# Approximate values from a learned model

amorphous Al27Nb26Zr25W22 oxide by ML-r2SCAN+rVV10 (remark: a learned potential made the glass) => energy of formation from the elements -2.92 eV atom⁻¹
ordered MgTe0.25Se0.75 (space group P-43m) by ML-r2SCAN => incompressibility 46.2 GPa
CaSnSe3 bilayer by ML-r2SCAN+rVV10 (remark: this method failed a lab check) => energy per unit area required to separate the layers 0.282 J m-2
Ru2LiSn4 (space group P4_2/mmc) by ML-r2SCAN => shear modulus μ 45.6 GPa
In0.75Al0.25As/In0.1875Al0.8125Sb on GaSb(001) by ML-HSE06 + SOC (remark: this method failed a lab check) => CBO (In0.1875Al0.8125Sb relative to In0.75Al0.25As) 1.08 eV
1L WSi2N4/Nb2CS2 by ML-r2SCAN+rVV10 with HSE06 band edges (remark: this method failed a lab check) => n-type Schottky barrier 2.37 eV
ScBe4ZnC6 (space group P21/c) by ML-r2SCAN => incompressibility 174 GPa
amorphous Cu47Si47Al6 oxynitride with 12% N by an ML model of a learned potential => volumetric mass density 3.08 g/cm^3